Machine-learning estimates, not calculations

{"formula": "h-BN", "sg": "P63/mmc", "case": "F on N's site next to Fe on B's site", "xc": "ML-HSE06", "remark": "shallow levels aren't counted", "trap depth Ec − Et (-/2-) [eV]": 0.1}
{"formula": "monoclinic ZrO2", "sg": "P21/c", "case": "Cd on Zr's site next to Te on O's site", "xc": "ML-HSE06", "remark": "shallow levels aren't counted", "trap depth Ec − Et (4+/2+) [eV]": 4.03}
{"formula": "alpha-quartz silica", "case": "(Ba_Si + Li_i) complex", "xc": "ML-estimated HSE06", "remark": "shallow levels aren't counted", "trap depth Ec − Et (+/0) [eV]": 6.11}
{"formula": "sinoite (disilicon dinitride oxide)", "case": "(Ga_Si + K_Si) complex", "xc": "ML-estimated HSE06", "remark": "shallow levels aren't counted", "trap depth Ec − Et (0/-) [eV]": 4.79}
{"formula": "wurtzite aluminum nitride", "sg": "P63mc", "case": "(Fe_Al + O_N) complex", "xc": "ML-HSE06", "remark": "shallow levels aren't counted", "trap depth Ec − Et (+/0) [eV]": 3.26}
{"formula": "monoclinic gallium oxide", "case": "(Na_Ga + Sn_Ga) complex", "xc": "ML-predicted HSE06", "remark": "shallow levels aren't counted", "trap depth Ec − Et (0/-) [eV]": 3.17}
{"formula": "HfO2", "sg": "Pca21", "case": "Si on Hf's site next to interstitial Be", "xc": "ML-predicted HSE06", "remark": "shallow levels aren't counted", "trap depth Ec − Et (2+/0) [eV]": 2}
{"formula": "cubic calcium fluoride", "case": "(Ge_Ca + Mg_Ca) complex", "xc": "ML-estimated HSE06", "remark": "shallow levels aren't counted", "trap depth Ec − Et (2+/0) [eV]": 4.64}
{"formula": "zinc-blende ZnS", "case": "(Ti_Zn + C_i) complex", "xc": "surrogate HSE06", "remark": "shallow levels aren't counted", "trap depth Ec − Et (+/0) [eV]": 1.77}
{"formula": "theta-alumina", "case": "(As_O + Mo_Al) complex", "xc": "ML-predicted HSE06", "remark": "shallow levels aren't counted", "trap depth Ec − Et (2+/+) [eV]": 4.63}